Machine-learning estimates, not calculations

Q: What does ML-r2SCAN+rVV10 give for GaF3(01-12) [R-3c] on MgSb2O6(101) [P42/mnm]?
A: The W_sep is 1.2 J m-2.

Q: What does ML-r2SCAN+rVV10 give for YPt3(100) [Pm-3m] on SrZrO3(110) [Pm-3m] (remark: this method failed a lab check: work of separation)?
A: The W_sep is 1.5 J m-2.

Task: estimate the ML-r2SCAN+rVV10 result for Cu(111) [Fm-3m] on NaInS2(10-11) [R-3m] (remark: this method failed a lab check: work of separation).
Answer: W_sep 1 J m-2

Task: estimate the ML-r2SCAN+rVV10 result for Fm-3m Ca(111) on P63/mmc ScTe(10-13).
Answer: W_sep 1.2 J m-2

Task: estimate the ML-r2SCAN+rVV10 result for BN(110) [F-43m] on LiAlGe(110) [F-43m].
Answer: W_sep 0.8 J m-2

Task: estimate the ML-r2SCAN+rVV10 result for PdCoO2(0001) [R-3m] on Sr3V2O8(0001) [R-3m] (remark: this method failed a lab check: work of separation).
Answer: W_sep 1.4 J m-2

Q: What does ML-r2SCAN+rVV10 give for MgB2(10-10) [P6/mmm] on TaS2(0001) [P63/mmc]?
A: The W_sep is 1.8 J m-2.

Q: What does ML-r2SCAN+rVV10 give for WSe2(0001) [P63/mmc] on RbErS2(10-14) [R-3m]?
A: The W_sep is 0.3 J m-2.

Q: What does ML-r2SCAN+rVV10 give for P-421m BaS3(100) on R-3m TlBiS2(0001)?
A: The W_sep is 0.5 J m-2.

Task: estimate the ML-r2SCAN+rVV10 result for MgPd(100) [Pm-3m] on Ti3InN(100) [Pm-3m].
Answer: W_sep 3.1 J m-2

Q: What does ML-r2SCAN+rVV10 give for WSi2(101) [I4/mmm] on PtGe2(101) [Pnnm]?
A: The W_sep is 2.7 J m-2.

Task: estimate the ML-r2SCAN+rVV10 result for Ti2N(110) [P42/mnm] on ThSiO4(100) [I41/amd] (remark: this method failed a lab check: work of separation).
Answer: W_sep 1.9 J m-2